Machine-learning estimates, not calculations

According to ML-predicted HSE06, Cd on Hf's site next to Na on Hf's site in monoclinic HfO2 (remark: shallow levels aren't counted) has a E(-1/-2) − E_VBM of 1.26 eV.
At the ML-estimated HSE06 level, W on Al's site next to Zn on Al's site in alpha-Al2O3 (space group R-3c) (remark: shallow levels aren't counted) shows a transition level above valence band (+2/+1) of 2.93 eV.
At the ML-estimated HSE06 level, substitutional O on the Si sublattice beside a N atom occupying a C site in 4H-SiC (space group P63mc) (remark: shallow levels aren't counted) shows a ε(0/-1) − E_V of 2.29 eV.
At the ML-predicted HSE06 level, Al on the C sublattice next to interstitial Li in C (space group Fd-3m) (remark: shallow levels aren't counted) shows a +1/0 ionization level above the VBM of 0.29 eV.